{"formula": "orthorhombic BaPd(010)/tetragonal Zr₃Te(100)", "xc": "ML-r²SCAN+rVV10", "remark": "this method failed a lab check", "W_sep [J/m^2]": 1.33}
{"formula": "rhombohedral CdCl₂(0001)/hexagonal Al₅C₃N(0001)", "xc": "ML-r²SCAN+rVV10", "remark": "this method failed a lab check", "W_sep [J/m^2]": 0.26}
{"formula": "monoclinic GdTaO₄(001)/tetragonal AgTaF₆(102)", "xc": "ML-r²SCAN+rVV10", "remark": "this method failed a lab check", "W_sep [J/m^2]": 1.11}
{"formula": "monoclinic Sr₂B₂O₅(001)/hexagonal WSe₂(0001)", "xc": "ML-r²SCAN+rVV10", "remark": "this method failed a lab check", "W_sep [J/m^2]": 0.34}
{"formula": "tetragonal CuGaSe₂(110)/tetragonal HfO₂(100)", "xc": "ML-r²SCAN+rVV10", "remark": "this method failed a lab check", "W_sep [J/m^2]": 1.06}
{"formula": "Im-3m Ta(110) on Cmcm ScGe(001)", "xc": "ML-r²SCAN+rVV10", "remark": "this method failed a lab check", "W_sep [J/m^2]": 3.28}
{"formula": "Pmmn Ag3Sn(100) on R-3m Bi2Te2S(0001)", "xc": "ML-r²SCAN+rVV10", "remark": "this method failed a lab check", "W_sep [J/m^2]": 0.45}
{"formula": "cubic YbHg(110)/cubic Ca₂Ta₂O₇(110)", "xc": "ML-r²SCAN+rVV10", "remark": "this method failed a lab check", "W_sep [J/m^2]": 1.24}
{"formula": "orthorhombic CaH₂(001)/tetragonal KN₃(001)", "xc": "ML-r²SCAN+rVV10", "remark": "this method failed a lab check", "W_sep [J/m^2]": 0.59}
{"formula": "hexagonal AgCoO₂(0001)/cubic Si(100)", "xc": "ML-r²SCAN+rVV10", "remark": "this method failed a lab check", "W_sep [J/m^2]": 2.67}
{"formula": "orthorhombic SrSn(111)/monoclinic LuNbO₄(110)", "xc": "ML-r²SCAN+rVV10", "remark": "this method failed a lab check", "W_sep [J/m^2]": 1.01}
{"formula": "cubic CaS(100)/tetragonal MgTa₂O₆(100)", "xc": "ML-r²SCAN+rVV10", "remark": "this method failed a lab check", "W_sep [J/m^2]": 0.59}
{"formula": "P63/mmc Nb2AlC(0001) on P6422 NbGe2(0001)", "xc": "ML-r²SCAN+rVV10", "remark": "this method failed a lab check", "W_sep [J/m^2]": 4.86}
{"formula": "orthorhombic SrCaSn(100)/rhombohedral Ga₂O₃(01-12)", "xc": "ML-r²SCAN+rVV10", "remark": "this method failed a lab check", "W_sep [J/m^2]": 1.52}
{"formula": "trigonal Ni₂In₃(01-11)/cubic Cu₂O(110)", "xc": "ML-r²SCAN+rVV10", "remark": "this method failed a lab check", "W_sep [J/m^2]": 1.75}
{"formula": "cubic Ag₃PO₄(110)/YAs(110) (F-43m)", "xc": "ML-r²SCAN+rVV10", "remark": "this method failed a lab check", "W_sep [J/m^2]": 1.92}